1. La4CoO8 (Cmmm): ML-DFT-HSE06 formation energy -2.9 eV/atom
2. cubic AlAs(110)/monoclinic ScNbO4(010) junction: ML-r2SCAN+rVV10 with HSE06 band edges valence offset (film less substrate) 3.6 eV